Machine-learning estimates for known or invented materials:

Calculations on palladium(001)/palladium silicide (10−11) with ML-r2SCAN+rVV10 (remark: this method failed a lab check) yield a work of separation of 3.34 J/m².